Machine-learning estimates, not calculations

According to ML-HSE06, Ag on Ga's site next to Si on As's site in zinc-blende GaAs in F-43m has a pair binding energy for (Ag_Ga-Si_As)′′ from Ag_Ga′ + Si_As′ (positive if bound) of -0.13 eV.
At the estimated HSE06 level, arsenic incorporated on the nitrogen sublattice adjacent to vanadium in an interstitial position in beta-silicon nitride shows a pair binding energy for neutral defects (positive if bound) of 0.85 eV.
At the ML-estimated HSE06 level, In on C's site next to a vacancy of Si in 4H-SiC in P63mc shows a pair binding energy for neutral defects (positive if bound) of 4.87 eV.
At the surrogate HSE06 level, an aluminum–iodine defect pair (Al_Zn–I_S) in zinc-blende ZnS shows a pair binding energy for Fermi level at the valence band maximum (positive if bound) of -0.48 eV.
According to ML-predicted HSE06, an iron–tungsten defect pair (Fe_Ga–W_Ga) in wurtzite gallium(III) nitride has a pair binding energy for neutral defects (positive if bound) of 0.89 eV.
At the ML-HSE06 level, Ca on Zr's site next to Sb on Zr's site in HfZrO4 in Pc (an ordered alloy) shows a pair binding energy for (Ca_Zr-Sb_Zr)′′′′ from Ca_Zr′′ + Sb_Zr′′ (positive if bound) of -0.36 eV.
According to ML-HSE06, an indium–strontium defect pair (In_Ge–Sr_Ge) in rutile germania in P42/mnm, no. 136 has a pair binding energy for Fermi level at the valence band maximum (positive if bound) of 0.64 eV.
At the ML-estimated HSE06 level, a phosphorus–zinc defect pair (P_Si–Zn_Si) in disilicon dinitride oxide in Cmc21, no. 36 shows a pair binding energy for (P_Si-Zn_Si)′′′ from P_Si′ + Zn_Si′′ (positive if bound) of -0.59 eV.
According to ML-predicted HSE06, a potassium–silicon defect pair (K_W–Si_S) in 2H-tungsten disulphide has a pair binding energy for (K_W-Si_S)^{•} from K_W^{•} + Si_S^{×} (positive if bound) of 1.95 eV.
At the ML-HSE06 level, C on Si's site next to interstitial vanadium (V, which isn't a vacancy) in alpha-quartz SiO2 in P3221 shows a pair binding energy for Fermi level in the middle of the gap (positive if bound) of 1.3 eV.
At the estimated HSE06 level, Ge on Ti's site next to Y on Sr's site in tetragonal SrTiO3 in I4/mcm shows a pair binding energy for (Ge_Ti-Y_Sr)^{•} from Ge_Ti^{×} + Y_Sr^{•} (positive if bound) of -0.14 eV.
At the estimated HSE06 level, As on In's site next to N on P's site in zinc-blende InP in F-43m shows a pair binding energy for (As_In-N_P)^{•} from As_In^{•} + N_P^{×} (positive if bound) of 0.28 eV.